These notes report only estimates from a machine-learned model of what the named methods would give, not calculations or measurements. Some random noise has been added.

In surrogate r2SCAN, the work of adhesion (energy per area to part the interface into relaxed surfaces, leaving the impurity where the energy is lower) associated with the Fe(110)/NaCl(110) (rock salt type) interface with 7.6 atoms of F per square nanometre (remark: not checked against measurements) is 0.3 J m⁻².
In this work, the work of separation after relaxation for YOF(0001) (rhombohedral oxyfluoride type) coated with Cr(110), with 5.0 atoms/nm² of S at the boundary (remark: not checked against measurements) at the surrogate r2SCAN level is 0.0 J m⁻².
Surrogate r2SCAN | Cr(110) in contact with TaN(10-10) (tungsten carbide structure) across an interface containing a sheet density of 2.6e14 Cr atoms per cm² (remark: not checked against measurements) | relaxed work of separation (cost per unit area of detaching the film, with the impurity on the more favourable face) | 2.9 J m⁻²
Going by surrogate r2SCAN+rVV10, the relaxed work of separation (cost per unit area of detaching the film, with the impurity on the more favourable face) for ZrN(001) (rock salt type) covered first with 2.1 atoms of Cl per square nanometre and then with CuZn(110) (remark: this method has passed no lab check, and failed one on pairs that react) should be about 0.9 J m⁻².
The interfacial work of separation that surrogate r2SCAN+rVV10 assigns to the Sb(0001)/NiSi(011) (MnP type) boundary decorated with S impurities at 1.0e15 cm⁻² (remark: this method has passed no lab check, and failed one on pairs that react) is 0.53 J m⁻².
The predicted impurity-modified work of separation for the Pt(111)-on-RuO2(110) (rutile type) interface carrying 7.7e14 F atoms per square centimetre (remark: not checked against measurements), using surrogate r2SCAN, is 1.1 J m⁻².
The short answer is that the surrogate r2SCAN+rVV10 relaxed interfacial work of separation for a layer of Mg(0001) on a substrate of MgO(001) (rock salt type) with Mn impurities at 1.1e15 cm⁻² sandwiched between them (remark: this method failed a lab check: a work of adhesion's change between two substrates) is 1.01 J m⁻².
Surrogate r2SCAN+rVV10 | Pd(111) deposited over 1.4e15 B atoms per square centimetre on Si3N4(10-10) (β-silicon nitride structure) (remark: this method failed its lab check) | work of separation after relaxation | 2.81 J m⁻²
Note on the CuPd(110)/SiO2(111) (α-cristobalite structure) interface with 1.1e15 atoms/cm² of Ti (remark: this method failed a lab check: a work of adhesion's change between two substrates): relaxed separation work with surrogate r2SCAN+rVV10 is 2.2 J m⁻².
The surrogate r2SCAN+rVV10 prediction for the work of separation of the Re(0001)/ZnO(10-10) (wurtzite type) interface with 9.9 atoms of F per square nanometre (remark: this method failed a lab check: a work of adhesion's change between two substrates) is about 1.1 J m⁻².
The value we adopt for the surrogate r2SCAN+rVV10 interfacial work of separation (both surfaces relaxed, impurity retained by the one that binds it more strongly) of Mo(110) on ScPO4(100) (zircon type) with 7.9 O atoms per square nanometre between them (remark: this method failed a lab check: a work of adhesion's change between two substrates) is 1.0 J m⁻².
The surrogate r2SCAN value of the film-substrate work of separation (including relaxation, with the impurity remaining on the surface where it is more stable) for PdSi(111) (MnP type) covered first with a sheet density of 1.4e15 H atoms per cm² and then with Au(111) (remark: not checked against measurements) is 0.7 J m⁻².
If you need the relaxed work of separation (impurity left on the energetically preferred surface) for an interface holding N at a coverage of 0.20 ML between W(110) and AlF3(01-12) (rhombohedral trifluoride type) (remark: not checked against measurements), surrogate r2SCAN gives about 0.5 J m⁻².
This section concerns Cu(111) on Nb-terminated NbB2(0001) (aluminium diboride type) with Cl at a coverage of 2/3 ML trapped beneath the film (remark: not checked against measurements), whose relaxed separation work (lower of the values for leaving the impurity on the film or on the substrate) in surrogate r2SCAN is 0.10 J m⁻².
This section concerns Au(001) on OsO2(110) (rutile type) with 1 ML of O where the two meet (remark: not checked against measurements), whose relaxed separation energy per unit area in surrogate r2SCAN is 0.3 J m⁻².
Surrogate r2SCAN puts the relaxed film-substrate work of separation for the interface between Bi(0001) and W-terminated W2B(001) (CuAl2 type) containing F at a coverage of 2.29 ML (remark: not checked against measurements) at 0.1 J m⁻².
Turning to the Ta(110)/TiN(001) (rock salt type) boundary decorated with S impurities at 2.2e14 cm⁻² (remark: this method has passed no lab check, and failed one on pairs that react), the surrogate r2SCAN+rVV10 relaxed work of adhesion amounts to 1.2 J m⁻².
The relaxed separation work that surrogate r2SCAN+rVV10 assigns to Sn(100) on LiNbO3(11-20) (lithium niobate type) with an amount of C equivalent to 1/3 ML trapped beneath the film (remark: this method failed a lab check: a work of adhesion's change between two substrates) is about 0.4 J m⁻².
